Estimated by a model fitted to DFT

wurtzite ZnO (P63mc, #186), La-Zn pair (La_Zn–Zn_i) by surrogate hybrid DFT (HSE06) (remark: shallow levels aren't counted) -> E(3+/+) - E_VBM 2.25 eV